None of the values below was calculated or measured; each is a machine-learned estimate of what the named method would yield. Some random noise has been added.

Entry for the nearest-neighbour configuration of F on the Se sublattice and the Cr-on-W substitution in 1L WSe$_2$: surrogate HSE06 hybrid DFT association energy (energy released on pairing, with all species neutral) = 1.6 eV.
For the Cr_i defect at the SiGe(100) face beneath a layer of NiSi (remark: an idealized interface), we find the surrogate r2SCAN meta-GGA interfacial segregation energy to be -2.8 eV.
In surrogate HSE06 hybrid DFT, the Eb (positive means attraction) for neutral pair from neutral constituents associated with Cl on Si's site next to Ta on Si's site in diamond cubic Si (Fd-3m) is 2.4 eV.
What does surrogate r2SCAN meta-GGA give for the solute segregation energy (energy with the dopant at its preferred interface site less that with it in the semiconductor) of B occupying one Si site at the plane of contact between ZrW$_2$ and Si(100) (remark: an idealized interface)? about -0.78 eV.
Modelling Te substituting for Si at the Ta$_{0.8}$Zr$_{0.2}$O$_{2.4}$/SiGe$_3$(001) interface (remark: an idealized interface; a learned potential made the glass) with surrogate r2SCAN meta-GGA, one finds that the segregation energy is -1.50 eV.
With surrogate HSE06 hybrid DFT, the binding energy (positive if they attract) (between neutral defects) for the strontium-scandium pair (SrSi–ScGe) in zinc-blende SiGe (No. 216, long-range-ordered alloy) is 3.01 eV.
Surrogate HSE06 hybrid DFT stepwise interstitial binding energy for diamond cubic Si (Fd-3m) containing one C atom in an interstitial position attached to a dopant-vacancy complex of composition Ge4V (remark: all defects neutral): 4.97 eV.
Going by surrogate r²SCAN+rVV10, the work of separation (relaxed separated slabs minus the joined interface, per unit area, with the impurity on its preferred side) for the Pb(001)/WSi$_2$(110) (molybdenum disilicide type) stack with 1.4e15 atoms/cm² of F between the layers (remark: this method has passed no lab check, and failed one on pairs that react) should be 1.1 J m⁻².
The best-site segregation energy that surrogate r2SCAN meta-GGA assigns to an extra Ti atom between lattice sites at the junction of La$_2$Ni$_3$ and Si(110) (remark: an idealized interface) is -2.2 eV.
Surrogate HSE06 hybrid DFT puts the cluster binding energy (isolated neutral vacancy and dopants minus the neutral cluster) for the SeBe2V cluster in diamond cubic elemental silicon at 5.82 eV.
Entry for NiAl(110)/HfO$_2$(111) (baddeleyite structure) with a sheet density of 1.3e15 B atoms per cm² between film and substrate (remark: not checked against measurements): surrogate r2SCAN meta-GGA relaxed interfacial work of separation = about 0.80 J m⁻².
Modelling a nearest-neighbor C_O–Bi_O pair in rutile titanium(IV) oxide (P4₂/mnm) with surrogate HSE06 hybrid DFT, one finds that the complex binding energy (positive if bound) for neutral defects is 1.9 eV.
Turning to one Cu atom in an interstitial position where Lu$_{0.8}$Ti$_{0.2}$O$_{1.6}$ meets Si(100) (remark: an idealized interface; a learned potential made the glass), the surrogate r2SCAN meta-GGA dopant segregation energy amounts to about -0.6 eV.
At the surrogate r2SCAN meta-GGA level, the bulk-to-interface segregation energy for a single Co interstitial placed at the HfZn$_2$ (relaxed from COD 7221109)-on-Si(110) interface (remark: an idealized interface) is -2.5 eV.
Estimated dopant segregation energy (positive if the dopant prefers the semiconductor interior to every interface site) for Te on a host lattice site at the interface of Si(110) with an overlayer of Yb (fcc) (remark: an idealized interface) (surrogate r2SCAN meta-GGA): -2.5 eV.
For the Ni(111)/N-ended Ta$_2$N(11-21) (ε-Fe2N type) junction incorporating N at 2/3 monolayer coverage (remark: not checked against measurements), the surrogate r2SCAN meta-GGA film-substrate work of separation (including relaxation, with the impurity remaining on the surface where it is more stable) is about 2.1 J m⁻².
